Estimates for ideal, clean interfaces

Calculations on P21/m ZrS3(001) on P-4m2 AlInP2(100) [zincblende (110)] with ML-r2SCAN+rVV10 yield a work of separation per unit area of 0.3 J m⁻².
With ML-r2SCAN+rVV10, we obtain for the hexagonal Hf5Ge3 (10-10)/cubic HfW2 (100) interface a work of separation per unit area of 4.5 J m⁻².
Calculations on the rhombohedral Bi4Se3 (0001)/rhombohedral B (10-11) interface with ML-r2SCAN+rVV10 (remark: this method failed a lab check: work of separation) yield a work of separation per unit area of 2.1 J m⁻².
With ML-r2SCAN+rVV10, we obtain for P4/mmm TiAl(101) on P-3m1 SrMg2Sb2(0001) (remark: this method failed a lab check: work of separation) a work of separation per unit area of 1.3 J m⁻².